All results below come from a machine-learned surrogate that estimates what the named method would give; none is a calculation or measurement. Some random noise has been added.

Here the sequential binding energy (energy with which the preformed neutral cluster holds one further neutral interstitial) for the Li_i defect bound to a dopant-vacancy complex of composition B2V in Ge is given by estimated HSE06 as 1.91 eV.
The short answer is that the estimated r2SCAN interface segregation energy for Co at an interstitial site at the interface that Si(110) forms with ScGe (remark: an idealized interface) is -3.2 eV.
Q: What is the estimated HSE06 defect binding energy (pair and separate parts all uncharged, positive means bound) for Sn on the Ge sublattice paired with interstitial Hf at nearest-neighbour distance in Ge? A: 0.4 eV.
For the defect in silicon made by adding one Zn atom in an interstitial position to the vacancy-dopant cluster N3V, the sequential binding energy (energy with which the preformed neutral cluster holds one further neutral interstitial) at the estimated HSE06 level of theory is about 3.1 eV.
